Fm-3m HfO2(110) on Ibam SiSe2(010) was studied in ML-r²SCAN+rVV10 (remark: this method failed a lab check), where its work of separation (WoS) equals 0.41 J/m^2. AuBr<sub>3</sub>Ce<sub>4</sub>N<sub>4</sub> (space group Amm2) was studied in ML-HSE06, where its ε<sub>∞</sub> equals 7.31. Within ML-r²SCAN+rVV10, Bi<sub>3</sub>N<sub>2</sub>Sc<sub>9</sub> (space group P4/mmm) is found to have a K<sub>0</sub> of 89 GPa. Ba3PaO6 (space group R-3) was studied in ML-HSE06, where its predicted band-gap energy equals 0.00 eV. P-3m1 CaMg2Bi2(0001) on Fm-3m LuN(100) was studied in ML-r²SCAN+rVV10 with HSE06 band edges, where its VBM of the film relative to the substrate equals 1.35 eV. Within ML-r²SCAN+rVV10, Hf<sub>2</sub>S<sub>11</sub>Sb<sub>2</sub>Sc<sub>2</sub> (space group R-3) is found to have a K<sub>0</sub> of 35.8 GPa. a-Te<sub>0.86</sub>Si<sub>0.11</sub>Ge<sub>0.03</sub> was studied in ML-r2SCAN (remark: a learned potential made the glass), where its static dielectric constant ε<sub>0</sub> equals 26.3. Within ML-r²SCAN+rVV10, the (100) surface of BeSe2 (space group Pa-3) is found to have an IP of 5.34 eV.